Properties predicted by machine learning for known or invented materials (not simulated directly):

ML-DFT (r2SCAN) gives ScHfCdB₃ (space group P3̄m1, #164) a ΔHf of -0.8 eV/atom.
ML-DFT (r2SCAN) gives ZnPtSbO₆ (space group P3̄1c, #163) an estimated band-gap energy of 0.0 eV.